Surrogate-model predictions

## Fm-3m LaMg3(110) on I-42d CuGaTe2(110)
ML-estimated r2SCAN+rVV10 results
remark: this method failed a lab check: work of separation
work of separation: 1.39 J/m²

## film of TiC (100) [Fm-3m] on Hf2S (0001) [P63/mmc]
ML-estimated r2SCAN+rVV10 results
work of separation: 3.78 J/m²

## film of Ag (111) [Fm-3m] on GdSb (100) [Fm-3m]
ML-estimated r2SCAN+rVV10 results
work of separation: 1.5 J/m²

## film of Fe3O4 (110) [Fd-3m] on Hf2S (0001) [P63/mmc]
ML-estimated r2SCAN+rVV10 results
work of separation: 3.72 J/m²

## film of Mn2Au (001) [I4/mmm] on RuIn3 (001) [P42/mnm]
ML-estimated r2SCAN+rVV10 results
remark: this method failed a lab check: work of separation
work of separation: 2.47 J/m²

## film of MnTe (10-10) [P63/mmc] on KErS2 (10-14) [R-3m]
ML-estimated r2SCAN+rVV10 results
work of separation: 0.29 J/m²

## film of Rh (110) [Fm-3m] on Ir2Si (100) [Pnma]
ML-estimated r2SCAN+rVV10 results
work of separation: 5.17 J/m²

## film of WSi2 (001) [I4/mmm] on RbCl (100) [Fm-3m]
ML-estimated r2SCAN+rVV10 results
remark: this method failed a lab check: work of separation
work of separation: 0.36 J/m²

## Pm-3m VTc(100) on Cmcm SnSe(111)
ML-estimated r2SCAN+rVV10 results
remark: this method failed a lab check: work of separation
work of separation: 3.17 J/m²

## film of NiSi2 (111) [Fm-3m] on MgSe2 (100) [Pa-3]
ML-estimated r2SCAN+rVV10 results
remark: this method failed a lab check: work of separation
work of separation: 0.67 J/m²

## P63/mmc La(0001) on Pm-3m TiIr3(100)
ML-estimated r2SCAN+rVV10 results
work of separation: 4.2 J/m²

## film of TiRe (110) [Pm-3m] on CrO2 (110) [P42/mnm]
ML-estimated r2SCAN+rVV10 results
work of separation: 4.26 J/m²

## film of Cu2HgGeS4 (001) [I-42m] on CaSnO3 (100) [Pnma]
ML-estimated r2SCAN+rVV10 results
work of separation: 0.78 J/m²

## NiAl(110) on LiYF4(112) (scheelite structure)
ML-estimated r2SCAN+rVV10 results
remark: this method failed a lab check: a work of adhesion's change between two substrates
work of separation: 0.48 J/m²

## R-3m TlBiS2(10-14) on F-43m CdS(110)
ML-estimated r2SCAN+rVV10 results
work of separation: 0.72 J/m²

## P-4m2 Ga2AsP(001) [zincblende (100)] on Pnma LaScO3(001)
ML-estimated r2SCAN+rVV10 results
work of separation: 1.23 J/m²

## I4/mcm Ir3Si(001) on P6/mmm ZrB2(0001)
ML-estimated r2SCAN+rVV10 results
work of separation: 6.52 J/m²

## I4/mcm Fe2B(001) on I41/a CaMoO4(001)
ML-estimated r2SCAN+rVV10 results
remark: this method failed a lab check: work of separation
work of separation: 1.58 J/m²

## W(110) on RhSi(110) (FeSi structure)
ML-estimated r2SCAN+rVV10 results
remark: this method has passed no lab check, and failed one on pairs that react
work of separation: 4.04 J/m²

## film of Ir2P (100) [Fm-3m] on Li2S (110) [Fm-3m]
ML-estimated r2SCAN+rVV10 results
remark: this method failed a lab check: work of separation
work of separation: 1.67 J/m²

## film of IrGe (001) [Pnma] on YSb (100) [Fm-3m]
ML-estimated r2SCAN+rVV10 results
work of separation: 1.6 J/m²

## film of Co3O4 (100) [Fd-3m] on SrWO4 (001) [I41/a]
ML-estimated r2SCAN+rVV10 results
work of separation: 1.57 J/m²

## Pm-3m Ti3AlN(100) on P63/mmc Be(10-11)
ML-estimated r2SCAN+rVV10 results
work of separation: 2.92 J/m²

## Pm-3m VTc(111) on Fm-3m SrSe(100)
ML-estimated r2SCAN+rVV10 results
remark: this method failed a lab check: work of separation
work of separation: 1.26 J/m²